Machine-learning estimates, not calculations

We ran ML-r2SCAN+rVV10 on Pt3Sn(111) on a SiO2(001) (α-cristobalite structure) substrate (remark: this method failed a lab check: a work of adhesion's change between two substrates) and found that its work of separation is 1.6 J/m². When a film of orthorhombic ZnGeN2(010) on hexagonal ZnO(11-20) is calculated with ML-r2SCAN+rVV10, the work of separation is 3.2 J/m². We ran ML-r2SCAN+rVV10 on a film of C15 PrMg2(111) on hexagonal Ti2GaC(0001) and found that its work of separation is 2.8 J/m². When a film of cubic ScAs(100) on tetragonal SrWO4(001) is calculated with ML-r2SCAN+rVV10 (remark: this method failed a lab check: work of separation), the work of separation is 1.2 J/m². When Pt3Sn(111) on CaWO4(001) (scheelite structure) is calculated with ML-r2SCAN+rVV10 (remark: this method failed a lab check: a work of adhesion's change between two substrates), the work of separation is 0.5 J/m². When P42/mnm IrO2(101) on P4/mmm CuAu(001) is calculated with ML-r2SCAN+rVV10, the work of separation is 2.7 J/m². We ran ML-r2SCAN+rVV10 on a film of monoclinic TaTe2(20-1) on tetragonal Nb5Si3(110) and found that its work of separation is 1.9 J/m². When Cmcm Pd3Te2(010) on C2/c SrAl4O7(110) is calculated with ML-r2SCAN+rVV10 (remark: this method failed a lab check: work of separation), the work of separation is 1.3 J/m². When Ca(111) on Pd2Si(11−21) (Fe2P structure) is calculated with ML-r2SCAN+rVV10 (remark: this method has passed no lab check, and failed one on pairs that react), the work of separation is 2.4 J/m². We ran ML-r2SCAN+rVV10 on a film of rhombohedral Bi2Te3(0001) on chalcopyrite CaGeN2(001) and found that its work of separation is 0.5 J/m². We ran ML-r2SCAN+rVV10 on a film of tetragonal CsAgO(110) on cubic KCl(100) and found that its work of separation is 0.3 J/m². When a film of orthorhombic BiInO3(110) on cubic GaAs(100) is calculated with ML-r2SCAN+rVV10, the work of separation is 0.9 J/m².